Machine-learning estimates, not calculations

crystal & theory & remark & W$_{sep}$ [J m⁻²] \\
\hline
monoclinic YNbO$_{4}$(010)/trigonal La$_{2}$O$_{3}$(0001) & ML-r²SCAN+rVV10 & - & 1.25 \\
orthorhombic KNbO$_{3}$(100)/tetragonal AgIn$_{5}$Se$_{8}$(001) & ML-r²SCAN+rVV10 & - & 0.38 \\
TaN(11$\bar{2}$0) (P$\bar{6}$2m)/bcc Mo(100) & ML-r²SCAN+rVV10 & - & 3.93 \\
α-Li$_{3}$N(10$\bar{1}$0)/orthorhombic YCuS$_{2}$(101) & ML-r²SCAN+rVV10 & - & 1.08 \\
hexagonal HfB$_{2}$(10$\bar{1}$1)/hexagonal Pd$_{2}$Ge(11$\bar{2}$1) & ML-r²SCAN+rVV10 & - & 2.86 \\
rock-salt GdSb(100)/fcc Cu(111) & ML-r²SCAN+rVV10 & - & 1.88 \\
hexagonal Co(0001)/rhombohedral Ca$_{2}$AsI(10$\bar{1}$1) & ML-r²SCAN+rVV10 & this method failed a lab check: work of separation & 1.09 \\
hexagonal WSe$_{2}$(0001)/rhombohedral MgPSe$_{3}$(0001) & ML-r²SCAN+rVV10 & - & 0.27 \\